Nb3SbXe2F24 (Cc) by ML-r²SCAN+rVV10 => mean electron effective mass 16 electron masses
TaB2(10-12) on As2Te3(201) by ML-r²SCAN+rVV10 with HSE06 band edges (remark: this method failed a lab check) => electron barrier 0.2 eV
amorphous La73Ca27 oxide by ML-r²SCAN+rVV10 (remark: a learned potential made the glass) => density 5.5 g/cm³
ML WS2/Al0.5P0.5O1.45N0.36 interface by ML-r²SCAN with hybrid band edges (remark: a learned potential made the glass; this method failed a lab check) => electron barrier 2.3 eV
TiAlN2(001) [rock salt (100)] on Cu2SiSe3(010) by ML-r²SCAN+rVV10 with HSE06 band edges (remark: this method failed a lab check) => electron barrier 0.6 eV
ZrYPd6 (P4/mmm) by ML-r²SCAN => formation energy -0.9 eV per atom
AcAu3Si4 (P21/m), Ac and Au on each other's sites, charge: 0 by ML-r²SCAN => energy to exchange two nearby atoms 3.6 eV
Mg3(BO3)2 (R-3c) by ML-r²SCAN+rVV10 (remark: without LO-TO splitting) => highest zone-center phonon frequency 1322 cm⁻¹